Q: What does ML-DFT (r2SCAN) give for Co1 P2 (space group P21/c)?
A: The ion-clamped dielectric constant (r²SCAN) is 21.9.

Task: estimate the ML-r2SCAN and r2SCAN+rVV10 result for As6 Ba2 Ca2 Mg1 Sr4 (space group Amm2).
Answer: high-frequency dielectric constant 7.90

Task: estimate the ML-DFT (r2SCAN) result for Gd3 O6 Sc1 (space group Cmc21).
Answer: ion-clamped dielectric constant (r²SCAN) 4.19

Task: estimate the ML-hybrid DFT (HSE06) result for Ca1 Nb2 O7 Y1 (space group Imma).
Answer: high-frequency dielectric constant 5.05

Task: estimate the ML-r2SCAN and r2SCAN+rVV10 result for Al3 Cl5 I1 Rh1 S3 (space group C2/m).
Answer: high-frequency dielectric constant 4.03

Q: What does ML-hybrid DFT (HSE06) give for Li3 N4 Sr2 Ta1 (space group C2/c)?
A: The high-frequency dielectric constant is 4.76.

Q: What does ML-DFT (r2SCAN) give for La3Bi5O8Br4Cl4 (space group P4mm)?
A: The ion-clamped dielectric constant (r²SCAN) is 5.14.

Q: What does ML-DFT (r2SCAN) give for Ba4 Mg2 O18 Pd3 Ti1 Zr2 (space group Fm-3m)?
A: The high-frequency dielectric constant is 5.77.

Task: estimate the ML-DFT (r2SCAN) result for Li4Zr3O8 (space group C2/c).
Answer: high-frequency dielectric constant 3.80

Q: What does ML-DFT (r2SCAN) give for Mg1 O5 Si1 Ti1 (space group C2/c)?
A: The high-frequency dielectric constant is 4.07.

Q: What does ML-DFT (r2SCAN) give for Cu2 K1 Li1 Te2 (space group C2/m)?
A: The ion-clamped dielectric constant (r²SCAN) is 6.78.

Task: estimate the ML-hybrid DFT (HSE06) result for Co1 F18 Ga2 Sr1 Ti2 (space group P-1).
Answer: high-frequency dielectric constant 2.29